The numbers that follow are not calculations or measurements: all are machine-learned estimates of what the specified method would give. Some random noise has been added.

The predicted best-site segregation energy (interface minus semiconductor interior) for the P_Ge substitutional defect in the interfacial region of ScAs/Ge(111) (remark: an idealized interface), using ML-r2SCAN, is about -0.8 eV.
For an extra Zn atom between lattice sites at the SiGe(001) face beneath a layer of amorphous Nb0.9Ti0.1O2.45 (remark: an idealized interface; a learned potential made the glass), the ML-r2SCAN interface segregation energy (lowest-energy interface site minus semiconductor bulk site) is -2.4 eV.
Method: ML-r2SCAN; property: bulk-to-interface transfer energy (dopant energy at the best interface site minus that in the semiconductor); structure: the Hf interstitial at the Ge(111) face beneath a layer of Ru (remark: an idealized interface); value: -2.8 eV.
For one Zn atom in place of a host Si atom where YH2 meets Si(001) (remark: an idealized interface), we find the ML-r2SCAN best-site segregation energy to be -1.6 eV.
Within ML-r2SCAN, the segregation energy (dopant energy at the best interface site minus that inside the semiconductor) for the Sc_i defect at the interface of Si(001) with an overlayer of TiAl (remark: an idealized interface) comes to -3.0 eV.
Within ML-r2SCAN, the solute segregation energy (energy with the dopant at its preferred interface site less that with it in the semiconductor) for C at a site normally held by Si sitting between the YSb film and the Si(001) surface (remark: an idealized interface) comes to about -0.5 eV.
Checked the ML-r2SCAN segregation energy (minimum dopant energy over interface sites minus its energy within the semiconductor) for a single Zr interstitial at the plane of contact between NbCo2Ga and Si(001) (remark: an idealized interface) and got -3.71 eV.
Within the ML-r2SCAN approximation, the segregation energy (final minus initial energy as the dopant leaves the semiconductor interior for the best interface site) for a single B atom replacing Si at the junction of ErSi and SiGe(001) (remark: an idealized interface) takes the value -0.4 eV.
Density functional theory with ML-r2SCAN puts the best-site segregation energy (interface minus semiconductor interior) for a single Au interstitial at the buried interface of Bi-covered Ge(001) (remark: an idealized interface) at -2.2 eV.
For the Ti interstitial at an interface site in the Ti/Si(001) stack (remark: an idealized interface), we find the ML-r2SCAN minimum segregation energy (interface minus semiconductor interior, at the most favourable site) to be about -1.7 eV.
For a system consisting of P occupying one Si site placed at the TaGe2-on-Si(001) interface (remark: an idealized interface), the ML-r2SCAN segregation energy (best interface site versus semiconductor bulk, negative values favour pile-up) is -0.7 eV.
Note on the Mo3Si/Si(110) interface with one Zn atom in an interstitial position (remark: an idealized interface): interface segregation energy (referenced to the dopant inside the semiconductor, negative if the best interface site attracts it) with ML-r2SCAN is -2.8 eV.
For the Sb_Si substitutional defect in the interfacial region of Au5Sn/SiGe(110) (remark: an idealized interface), the interfacial segregation energy at the ML-r2SCAN level of theory is -1.1 eV.
Density functional theory with ML-r2SCAN puts the segregation energy (negative when the best interface site is more stable than a site inside the semiconductor) for As at a site normally held by Si at the interface of Si(110) with an overlayer of PdSn4 (relaxed from COD 1536196) (remark: an idealized interface) at -0.63 eV.
Within the ML-r2SCAN approximation, the dopant segregation energy (best interface site relative to the semiconductor interior, negative if the interface is preferred) for the amorphous Sc0.6La0.4O1.5/Si(001) heterointerface hosting one H atom in an interstitial position (remark: an idealized interface; a learned potential made the glass) takes the value -1.7 eV.
If ML-r2SCAN is used for Sb at a site normally held by Si at the interface between amorphous Sn0.6Zn0.4O1.6 and Si(001) (remark: an idealized interface; a learned potential made the glass), the resulting bulk-to-interface segregation energy is -1.04 eV.
